A fitted model's guesses (not calculations)

Q: What does ML-r2SCAN meta-GGA give for Y4Ir2In5 (P2/m)?
A: The ρ(300 K) is 39.9 uOhm cm.

Q: What does ML-r2SCAN+rVV10 and HSE06 give for LiZn2AlS4 (Pmn21)?
A: The static dielectric constant is 7.3.